# Approximate values from a learned model for known or invented materials

rhombohedral BiMg₂LaO₆ (#146) by ML-r2SCAN => intensity of the strongest IR band 1532 km/mol
triclinic CoH₁₀As₄O₁₆ (#2) by ML-r²SCAN+U and HSE06 => intensity of the strongest IR band 8130 km/mol